Rough figures, taken from calculations and perturbed at random.

With approximate r2SCAN (VASP, unrelaxed, cells: 4, k points: 2), the segregation energy relative to the bulk for B for Si in plane 2 (site 1, with 4 Si as neighbours) at a contact of amorphous Ti0.50Si0.50 on Si, sample 14 is -1.0 eV.
With exchange and correlation described by approximate r2SCAN (Ansatz, on VASP's structure), the segregation energy relative to the bulk for P_Si in the film at the a-Ti0.50Si0.50/Si interface (sample 6, site 1, neighbors: 2 Ti, 4 Si) is -0.48 eV.
[approximate r2SCAN (VASP, relaxed, spin orbit: False)] The segregation energy relative to the bulk for In for Si in plane 1 (site 1, with 1 Ge and 3 Si as neighbours) at a contact of amorphous Ti0.33(Si,Ge)0.67 on Si0.5Ge0.5, sample 3 is -0.36 eV.
Result for interstitial Sn in the amorphous film of an a-Ti0.50Si0.50/Si contact (site 1, 4 Ti and 5 Si neighbors, sample 12), approximate r2SCAN (VASP, relaxed) level, segregation energy relative to the bulk: -0.63 eV.
The approximate r2SCAN (VASP, relaxed) value of the segregation energy relative to the bulk for In in a void of the film (site 1, with 4 Ge and 3 Si as neighbours) at a contact of amorphous Ti0.33(Si,Ge)0.67 on Si0.5Ge0.5, sample 1 is -0.8 eV.
For the P-doped a-Ti0.50Si0.50/Si contact (sample 17, dopant on Si site 1 in plane 5, with 4 Si neighbors), the segregation energy relative to the bulk expected from approximate r2SCAN (VASP, relaxed) is -0.3 eV.
The approximate HSE06 with spin–orbit coupling number for the segregation energy relative to the bulk of a-Ti0.50(Si,Ge)0.50/Si0.5Ge0.5 interface model 1 with Al_Ge in plane 4 (site 3, first shell of 2 Ge and 2 Si) is about -0.47 eV.
We consider B for Ge in the film (site 8, with 5 Ti and 2 Ge as neighbours) at a contact of amorphous Ti0.50Ge0.50 on Ge, sample 1, for which the approximate r2SCAN (VASP, relaxed) segregation energy relative to the bulk is -0.32 eV.
Applied to interstitial As in the amorphous film of an a-Ti0.50Si0.50/Si contact (site 3, 2 Ti and 6 Si neighbors, sample 6), approximate HSE06 with spin–orbit coupling gives the segregation energy relative to the bulk as 0.25 eV.
For B for Si in plane 3 (site 3, with 4 Si as neighbours) at a contact of amorphous Zr0.50Si0.50 on Si, sample 1, the segregation energy relative to the bulk at the approximate r2SCAN (VASP, relaxed, force limit: 0.01) level of theory is about -0.12 eV.
Method: approximate r2SCAN (VASP, relaxed, cells: 2); property: segregation energy relative to the bulk; structure: the P-doped a-Ti0.33Si0.67/Si contact (sample 2, dopant on Si site 1 in plane 3, with 4 Si neighbors); value: -0.84 eV.
Approximate r2SCAN (VASP, relaxed, k points: 4) | the S-doped a-Ti0.50Si0.50/Si contact (sample 21, dopant on Si site 2 in plane 3, with 4 Si neighbors) | segregation energy relative to the bulk | about -1.5 eV
For selenium incorporated in the film on the Si site surrounded by 2 Ti and 2 Si atoms (site 1) in wide sample 9 of silicon contacted with amorphous Ti0.50Si0.50, approximate HSE06 (Ansatz, unrelaxed) gives the segregation energy relative to the bulk as about -1.86 eV.
